Approximate values from a learned model:

SrSnO2 (space group R-3m), (0001) surface by ML-r2SCAN+rVV10 → surface formation energy 0.28 J/m^2
TlSO2Cl (space group P21), (100) surface, from the bulk band edges by ML-HSE → valence band maximum below the vacuum level 6.97 eV
InAl3S6 (space group C2/m), (111) surface, from the bulk band edges by ML-r2SCAN+rVV10 → valence band maximum below the vacuum level 6.56 eV
Mn₄SiSe₂(110) surface (space group I4/mmm) by ML-r2SCAN+rVV10 → surface formation energy 0.65 J/m^2
SnPt₃Rh₆ (space group R3̄m) by ML-r²SCAN → formation energy from the elements -0.09 eV/atom
Sr6Ga2Sn5P6O34 (space group Cc), (33-1) surface, from the bulk band edges by ML-HSE → valence band maximum below the vacuum level 8.08 eV
CdMg₂SeTe₂(110) surface (space group Cmc2₁) by ML-r²SCAN → surface formation energy 0.32 J/m^2
1L-PtSe₂ on a VN(100) electrode by ML-r2SCAN+rVV10 with HSE06 band edges (remark: this method failed a lab check) → electron barrier height 0.52 eV
Ag₂B₂Se₃S (space group C2) by ML-r²SCAN (remark: without LO-TO splitting) → highest optical phonon frequency at Γ 627 cm⁻¹
monolayer MoTe2 on VTe2 by ML-r2SCAN+rVV10 → unrelaxed W_sep 0.31 J/m^2
NaLaOTe (space group P4/nmm) by ML-r2SCAN+rVV10 → hole effective mass 0.78 m_e
a-Si₃₈C₉N₁₁H₄₂ (at.%, density 2.212 g/cm³) by ML-r²SCAN (remark: a learned potential made the glass) → dielectric constant κ (static) 9.0